Throughout this document, values are a machine-learned model's estimates of what the named functional would produce, not calculations or measurements. Some random noise has been added.

For a defect pair of a vanadium atom occupying a Si lattice site and a Ba atom occupying a Si lattice site in zincblende Si0.5Ge0.5 (ordered alloy phase), the complex binding energy (neutral defects, positive if bound) at the ML-predicted HSE06 hybrid DFT level of theory is 1.6 eV.
With ML-predicted HSE06 hybrid DFT, the neutral-interstitial binding energy for a dopant-vacancy complex of composition N3V in diamond cubic Si (Fd-3m) after capturing the titanium interstitial is 1.8 eV.
The pair binding energy (neutral pair from neutral constituents, > 0 is attractive) obtained with ML-predicted HSE06 hybrid DFT for the Mg_Si-Ca_Si complex in zinc-blende Si0.5Ge0.5 (F-43m, #216, an ordered alloy) is 0.95 eV.
In the case of Sr on a lattice site adjacent to a Mo interstitial defect (Sr_{Ge}–Mo_{i}) in Ge, the binding energy (positive if they attract) (between neutral defects) from ML-predicted HSE06 hybrid DFT is about 2.2 eV.
The ML-predicted HSE06 hybrid DFT result for the binding energy (positive if they attract) (between neutral defects) of a complex of a Ga substitutional and a Te substitutional in α-germanium is 1.7 eV.
The ML-predicted HSE06 hybrid DFT result for the interstitial trapping energy (energy before capture minus energy after, neutral charge states throughout) of the GaV complex in Ge after capturing interstitial iron is 3.35 eV.
For a vacancy of Ge next to Cr on Ge's site in diamond-cubic Ge (Fd-3m), the binding energy (positive if they attract) (between neutral defects) at the ML-predicted HSE06 hybrid DFT level of theory is about 1.40 eV.
Within ML-predicted HSE06 hybrid DFT, the complex binding energy (neutral defects, energy released on pairing) for a pair made of O on the Si site and interstitial O in zinc blende SiGe (long-range-ordered alloy) comes to about 1.45 eV.
Within ML-predicted HSE06 hybrid DFT, the binding energy (positive if they attract) (between neutral defects) for a nearest-neighbor C_i–In_Ge pair in Ge comes to 0.71 eV.
If you need the association energy (neutral pair from neutral constituents, energy released on pairing) for a pair made of calcium at a substitutional site and oxygen at a substitutional site in diamond-cubic Ge, ML-predicted HSE06 hybrid DFT gives about 3.5 eV.
With ML-predicted HSE06 hybrid DFT, the binding energy (positive if they attract) (between neutral defects) for a complex of interstitial Pt and interstitial Pd in silicon is 0.9 eV.
Q: What is the ML-predicted HSE06 hybrid DFT Eb (neutral pair from neutral constituents, positive means attraction) for Cu on Si's site next to Na on Si's site in zinc-blende SiGe (F-43m, an ordered alloy)? A: 0.9 eV.
